Compound  Space group  Functional  Predicted band-gap energy [eV]
Y₃Co₄Ir₂Au₃  I4/mmm  ML-HSE06  0.00